Machine-learning estimates, not calculations

At the surrogate DFT (r2SCAN) level, Ru hopping between interstitial positions in polar orthorhombic HfO$_2$ (Pca2$_1$, No. 29) (+2 charge state) shows a migration barrier of 3.15 eV.
According to ML-estimated hybrid DFT (HSE06), the complex formed by a Te-on-Sb substitution and C at an interstitial site ($\mathrm{Te_{Sb}}$–$\mathrm{C_{i}}$) in zinc-blende GaSb (remark: shallow levels aren't counted) has a trap depth E$_c$ − E$_t$ (1-/1+) of 0.37 eV.
According to surrogate hybrid DFT (HSE06), the complex formed by a Ca-on-In substitution and a Ca-on-In substitution ($\mathrm{Ca_{In}}$–$\mathrm{Ca_{In}}$) in cubic InP (F-43m, No. 216) has an association energy (($\mathrm{Ca_{In}}$–$\mathrm{Ca_{In}}$)$^{1-}$ formed from $\mathrm{Ca_{In}}^{1-}$ + $\mathrm{Ca_{In}}^{1-}$ + h⁺, energy cost of separating the pair) of -0.08 eV.
At the estimated hybrid DFT (HSE06) level, the complex formed by a Nb-on-Zr substitution and a W-on-Zr substitution ($\mathrm{Nb_{Zr}}$–$\mathrm{W_{Zr}}$) in monoclinic ZrO$_2$ (P2$_1$/c, No. 14) shows an association energy (Fermi level in the middle of the gap, energy cost of separating the pair) of -0.14 eV.
At the ML-predicted hybrid DFT (HSE06) level, the complex formed by a C-on-Zn substitution and a Cl-on-O substitution ($\mathrm{C_{Zn}}$–$\mathrm{Cl_{O}}$) in B4 ZnO shows an association energy (($\mathrm{C_{Zn}}$–$\mathrm{Cl_{O}}$)$^{1+}$ formed from $\mathrm{C_{Zn}}^{0}$ + $\mathrm{Cl_{O}}^{1+}$, energy cost of separating the pair) of 1 eV.
At the ML-hybrid DFT (HSE06) level, the complex formed by an I-on-O substitution and a Sn-on-Ga substitution ($\mathrm{I_{O}}$–$\mathrm{Sn_{Ga}}$) in beta-Ga$_2$O$_3$ (C2/m, No. 12) (remark: shallow levels aren't counted) shows a trap level E$_t$ − E$_v$ (2+/3+) of 0.21 eV.
At the ML-predicted hybrid DFT (HSE06) level, Ca on Al's site next to Fe on Al's site in α-Al2O3 (R-3c) shows an association energy (($\mathrm{Ca_{Al}}$–$\mathrm{Fe_{Al}}$)$^{3-}$ formed from $\mathrm{Ca_{Al}}^{1-}$ + $\mathrm{Fe_{Al}}^{2-}$, energy cost of separating the pair) of -0.65 eV.
At the ML-predicted hybrid DFT (HSE06) level, the complex formed by a Fe-on-Al substitution and Li at an interstitial site ($\mathrm{Fe_{Al}}$–$\mathrm{Li_{i}}$) in wurtzite AlN (P6$_3$mc, No. 186) shows an association energy (Fermi level at the conduction band minimum, energy cost of separating the pair) of 1 eV.